Surrogate-model predictions

Task: estimate the ML-estimated r²SCAN+rVV10 result for Os(0001) deposited on LiTaO₃(101̄0) (lithium niobate structure) (remark: this method failed a lab check: a work of adhesion's change between two substrates).
Answer: reversible work per unit area to separate the interface into two free surfaces 1.41 J/m2

Q: What does ML-estimated r²SCAN+rVV10 give for Hf₂Ge(112) [I4/mcm]/TiO₂(101) [I4₁/amd] (remark: this method failed a lab check: work of separation)?
A: The work per unit area to separate the interface into two free surfaces is 2.24 J/m2.

Task: estimate the ML-estimated r²SCAN+rVV10 result for VP(101̄0) [P6₃/mmc]/LuIr₂(111) [Fd3̄m].
Answer: work per unit area to separate the interface into two free surfaces 3.64 J/m2

Task: estimate the ML-estimated r²SCAN+rVV10 result for CoSi(100) [P2₁3]/Ga₃PO₇(112̄0) [R3m] (remark: this method failed a lab check: work of separation).
Answer: work per unit area to separate the interface into two free surfaces 2.33 J/m2

Q: What does ML-estimated r²SCAN+rVV10 give for VIr₃(110) [Pm3̄m]/NdAlO₃(011̄2) [R3̄c] (remark: this method failed a lab check: work of separation)?
A: The work per unit area to separate the interface into two free surfaces is 2.15 J/m2.

Q: What does ML-estimated r²SCAN+rVV10 give for KNiF₃(100) [Pm3̄m]/HfSe₃(101) [P2₁/m]?
A: The work per unit area to separate the interface into two free surfaces is 0.45 J/m2.

Task: estimate the ML-estimated r²SCAN+rVV10 result for TiN(100) [Fm3̄m]/SrTl(110) [Pm3̄m].
Answer: work per unit area to separate the interface into two free surfaces 1.05 J/m2

Q: What does ML-estimated r²SCAN+rVV10 give for Hf₃Si₂(100) [P4/mbm]/ThNi₂(101̄1) [P6/mmm]?
A: The work per unit area to separate the interface into two free surfaces is 3.59 J/m2.

Q: What does ML-estimated r²SCAN+rVV10 give for Pm-3m MgAu(110) on P6222 NbSi2(10-10)?
A: The work per unit area to separate the interface into two free surfaces is 2.16 J/m2.

Task: estimate the ML-estimated r²SCAN+rVV10 result for CaSb₂O₆(101̄2) [P3̄1m]/K₂S₃(010) [Cmc2₁].
Answer: work per unit area to separate the interface into two free surfaces 0.88 J/m2

Task: estimate the ML-estimated r²SCAN+rVV10 result for TaO₂(100) [P4₂/mnm]/SrTl(110) [Pm3̄m].
Answer: work per unit area to separate the interface into two free surfaces 0.94 J/m2

Task: estimate the ML-estimated r²SCAN+rVV10 result for CoGa₃(111) [P4₂/mnm]/Ti₃O(0001) [P3̄1c].
Answer: work per unit area to separate the interface into two free surfaces 3.79 J/m2

Task: estimate the ML-estimated r²SCAN+rVV10 result for YPt₂(100) [Fd3̄m]/Rb₂Se₃(010) [Cmc2₁] (remark: this method failed a lab check: work of separation).
Answer: work per unit area to separate the interface into two free surfaces 1.49 J/m2

Task: estimate the ML-estimated r²SCAN+rVV10 result for BaPd(010) [Cmcm]/GaSe(0001) [P6₃/mmc] (remark: this method failed a lab check: work of separation).
Answer: work per unit area to separate the interface into two free surfaces 0.61 J/m2

Q: What does ML-estimated r²SCAN+rVV10 give for Au(100) [Fm3̄m]/CoSn₂(101) [I4/mcm]?
A: The work per unit area to separate the interface into two free surfaces is 2.04 J/m2.

Task: estimate the ML-estimated r²SCAN+rVV10 result for HgIn(112̄0) [R3̄m]/WC(101̄0) [P6̄m2].
Answer: work per unit area to separate the interface into two free surfaces 1.66 J/m2

Q: What does ML-estimated r²SCAN+rVV10 give for Al(100) [Fm3̄m]/LaRu₂(100) [Fd3̄m]?
A: The work per unit area to separate the interface into two free surfaces is 3.59 J/m2.

Q: What does ML-estimated r²SCAN+rVV10 give for NbSi₂(101̄1) [P6₂22]/CdSe(112̄0) [P6₃mc] (remark: this method failed a lab check: work of separation)?
A: The work per unit area to separate the interface into two free surfaces is 1.15 J/m2.

Q: What does ML-estimated r²SCAN+rVV10 give for SrHg(110) [Pm3̄m]/Rb₂PtS₂(011) [Immm] (remark: this method failed a lab check: work of separation)?
A: The work per unit area to separate the interface into two free surfaces is 0.48 J/m2.

Task: estimate the ML-estimated r²SCAN+rVV10 result for HfZrO₄(001) [P2₁] [ferroelectric hafnia (100)]/SiO₂(001) [P4₁2₁2].
Answer: work per unit area to separate the interface into two free surfaces 3.18 J/m2

Q: What does ML-estimated r²SCAN+rVV10 give for Cs(110) [Im3̄m]/NiO(100) [Fm3̄m] (remark: this method failed a lab check: work of separation)?
A: The work per unit area to separate the interface into two free surfaces is 0.3 J/m2.

Task: estimate the ML-estimated r²SCAN+rVV10 result for Sb(0001) deposited on B-ended ScB₂(0001) (aluminium diboride structure) (remark: this method has passed no lab check, and failed one on pairs that react).
Answer: reversible work per unit area to separate the interface into two free surfaces 1.44 J/m2

Task: estimate the ML-estimated r²SCAN+rVV10 result for R-3m B6O(01-12) on Fd-3m La2Sn2O7(100).
Answer: work per unit area to separate the interface into two free surfaces 1.91 J/m2

Q: What does ML-estimated r²SCAN+rVV10 give for ScAs(100) [Fm3̄m]/PrPt₂(111) [Fd3̄m]?
A: The work per unit area to separate the interface into two free surfaces is 2.13 J/m2.